TaS$_{3}$(10$\bar{2}$) with a TlBiS$_{2}$(10$\bar{1}$4) overlayer was studied in ML-r2SCAN+rVV10 (remark: this method failed a lab check), where its work of interfacial separation equals 0.37 J/m².

a film of Nb(110) on LiF(110) was studied in ML-r2SCAN+rVV10 with HSE06 band edges, where its Schottky barrier Φ$_{n}$ equals 4.94 eV.

triclinic C$_{13}$H$_{18}$Sb$_{8}$ in P$\bar{1}$ was studied in ML-r2SCAN+rVV10, where its estimated VBM–CBM gap equals 1.12 eV.

cubic Sc$_{3}$Al in Pm$\bar{3}$m was studied in ML-DFT (r2SCAN), where its incompressibility equals 67 GPa.

Within ML-r2SCAN with HSE06 band edges, Pd on O's site in La2O2(O2) in C2/m (remark: further charges may be stable) is found to have a charge-state transition level (−1/0) referenced to the VBM of 3.05 eV.

Within ML-r2SCAN+rVV10, Ca5Po3 in R-3m is found to have a shear elastic modulus of 11.1 GPa.

Within ML-DFT (r2SCAN), the (001) facet of tetragonal SnPdRhSrSb in P4/nmm is found to have a surface energy per unit area of 0.97 J/m².

The (0001) facet of rhombohedral Be$_{4}$HgTe$_{4}$S in R3m (from the bulk band edges) was studied in ML-hybrid DFT (HSE06), where its valence band maximum below the vacuum level equals 4.96 eV.

CsP4Se4S3 in P21 was studied in ML-r2SCAN and r2SCAN+rVV10, where its ε$_{∞}$ equals 5.43.

orthorhombic InLiTeSe in Ima2 was studied in ML-r2SCAN+rVV10, where its κ$_{L}$ (avg., isotopically pure, 300 K, r2SCAN-BTE) equals 4.7 W/(m·K).

amorphous Se11Si89 was studied in ML-r2SCAN with HSE06's shift (remark: a learned potential made the glass; this method failed a lab check), where its estimated Tauc bandgap E$_{g}$ equals 1.37 eV.

Within ML-DFT (r2SCAN), amorphous SiO$_{2}$/HfO$_{2}$ with a mixed-oxide dipole layer (75% V, 25% Li) (remark: a learned potential made the glass; this method failed a lab check; the HfO2 is largely crystalline) is found to have a threshold voltage shift of -0.522 V.

NdGa2CuAg in P-1 was studied in ML-DFT (r2SCAN), where its shear elastic modulus equals 40.1 GPa.

Within ML-hybrid DFT (HSE06), an Al$_\text{Sn}$ center in velikite (SnHgCu$_{2}$S$_{4}$) (remark: further charges may be stable) is found to have a charge-state transition level (−1/0) referenced to the VBM of 0.03 eV.

tetragonal Al$_{2}$CuC$_{2}$ in I$\bar{4}$2d was studied in ML-DFT (PBEsol), where its incompressibility equals 159 GPa.

Within ML-r2SCAN with HSE06 band edges, a Pr$_\text{Na}$ center in rhombohedral TaNaO$_{3}$ in R$\bar{3}$ (Δμ at the growth limit of lowest defect ΔH$_{f}$) (remark: further charges may be stable) is found to have a defect formation energy at mid-gap of -1.65 eV.

Within ML-DFT (r2SCAN), hexagonal CuTbGe in P6$_{3}$mc is found to have a formation energy per atom of -0.77 eV/atom.

monolayer SnSe2 on NiTe2 was studied in ML-r2SCAN+rVV10, where its unrelaxed separation energy per unit area equals 0.32 J/m².

Within ML-DFT (r2SCAN), triclinic TiHf$_{4}$Sc in P$\bar{1}$ is found to have an estimated VBM–CBM gap of 0.00 eV.

amorphous Hf52La27Fe21 oxide was studied in ML-DFT (r2SCAN) (remark: a learned potential made the glass), where its static dielectric constant ε$_{0}$ equals 20.4.

orthorhombic CsPbBr$_{3}$(010) with a zinc-blende BN(100) overlayer was studied in ML-r2SCAN+rVV10 (remark: this method failed a lab check), where its work of interfacial separation equals 0.69 J/m².

The (110) facet of chalcopyrite SnMgP$_{2}$ was studied in ML-RPBE, where its C adsorption energy (RPBE) equals 3.32 eV.

InGaAs (In content 62.5%)/In$_{0.375}$Al$_{0.3125}$Ga$_{0.3125}$P, pseudomorphic on InP(001) was studied in ML-HSE06 + spin-orbit coupling (remark: this method failed a lab check), where its conduction-band offset (second layer minus the first layer) equals 0.69 eV.

Within ML-DFT (r2SCAN), monoclinic GaZnLa$_{2}$ in P2$_{1}$/m is found to have an estimated VBM–CBM gap of 0.00 eV.

The (001) facet of triclinic MgFe$_{4}$O$_{8}$ in P$\bar{1}$ (from the bulk band edges) was studied in ML-DFT (r2SCAN), where its valence band maximum below the vacuum level equals 5.85 eV.

Within ML-DFT (r2SCAN), Tl in Al at 500 K is found to have a ΔG$_{seg}$ at grain boundaries of -0.76 eV.

Within ML-r2SCAN+rVV10, the InSe monolayer/HfN(100) interface is found to have an unrelaxed separation energy per unit area of 2.21 J/m².

A V$_\text{O}^{0}$ center in tetragonal Ga$_{2}$BiO$_{6}$ in P4$_{2}$/mnm (O-rich conditions) was studied in ML-DFT (r2SCAN), where its E$_{f}$ equals -0.22 eV.

NiV2O6 in C2/m was studied in ML-r2SCAN+U, where its formation energy per atom equals -2.10 eV/atom.

Within ML-RPBE, the (110) surface of Be4TeO7 in F-43m is found to have an adsorption energy of CH$_{3}$ calculated with the RPBE functional of 0.86 eV.

Cs2ZrBr2F4 in C2/m was studied in ML-r2SCAN+rVV10, where its m$_{e}$* equals 10.4 m0.

trigonal ThSr$_{3}$Se$_{7}$ in P321 was studied in ML-GW (G₀W₀@HSE06), where its estimated VBM–CBM gap equals 2.60 eV.